NpSi3AsRh4 (space group Imma) by ML-r2SCAN → R at λ = 550 nm 48.3 %
Ca2Cu2Ga intermetallic (space group Immm, no. 71) by ML-r2SCAN → R at λ = 450 nm 57.4 %